Estimates from a network trained on simulations for possibly hypothetical materials (not first-principles results).

crystal & symmetry & case & functional & remark & result \\
\hline
Fe(110) on TeO2(101) (paratellurite structure) & - & - & ML-r²SCAN+rVV10 & this method failed a lab check & work of separation 2.05 J/m² \\
La0.5Bi0.5Al0.5Sc0.5O3/SrxCa1−xHfO3 (x = 0.5) interface on a (001) NdGaO3 substrate & - & - & an ML model of a dielectric-dependent hybrid + SOC & this method failed a lab check & hole barrier from the first layer into the second 1.08 eV \\
LuHf2Ge3 & Cmcm & - & ML-r²SCAN & - & shear modulus 68 GPa \\
Se12H16N2O & P-1 & - & ML-r²SCAN+rVV10 & - & hole mass 3.6 m_e \\
monoclinic SrCrF6 & C2/m, monoclinic & - & ML-HSE06 & - & predicted band gap 3.03 eV \\
monoclinic C15H19NO3 & P2_1, monoclinic & neutral missing oxygen atom (v_O), under oxygen-rich conditions & ML-r²SCAN & - & formation energy 2.77 eV \\
orthorhombic Mg5Rh6P & Immm, orthorhombic & - & ML-r²SCAN & - & plasma frequency 4.57 eV \\
Ga2AsSb(001) contacted by AuZn & - & - & ML-r²SCAN & - & interface energy 0.56 J/m² \\
antipovite (Cu5O2(PO4)2) & - & (1 1 -1) face & ML-r²SCAN+U+rVV10 & - & surface energy 0.85 J/m² \\
orthorhombic Hg4TeSe3 & Pmn2_1, orthorhombic & - & ML-r²SCAN & - & formation energy -0.23 eV per atom \\
ZrRu on AlGaN2(10-10) & - & - & ML-r²SCAN with HSE06 band edges & this method failed a lab check & electron barrier 1.44 eV \\
Hf2Si & I4/mcm & (111) surface & ML-r²SCAN+rVV10 & - & surface energy 2.67 J/m² \\
monoclinic Li3Ir2C & C2/c, monoclinic & - & ML-r²SCAN & - & formation energy -0.20 eV per atom \\
monoclinic BaS2F10 & C2/c, monoclinic & - & ML-r²SCAN and r²SCAN+rVV10 & - & electronic permittivity 2.32 \\
glassy hafnium niobium oxynitride (Nb/(Hf+Nb) = 0.2, N/(N+O) = 0.67) & - & - & ML-r²SCAN+rVV10 & a learned potential made the glass & Young's modulus 164 GPa \\
amorphous O43Si34P23 oxide & - & - & ML-r²SCAN & a learned potential made the glass & static dielectric constant 4.89 \\